Surrogate-model predictions

ML-predicted HSE06 predicts that Re on Hf's site next to interstitial Na in monoclinic HfO2 (P21/c) has a pair binding energy (isolated defects minus complex) for (Re_Hf–Na_i)^{1-} formed from Re_Hf^{2-} + Na_i^{1+} of 1.04 eV. ML-HSE06 gives the complex formed by a substitutional P impurity at the Si site and a substitutional Ga impurity at the C site in 3C-SiC (F-43m) (remark: shallow levels aren't counted) a (2+/1+) charge transition level above the VBM of 0.09 eV.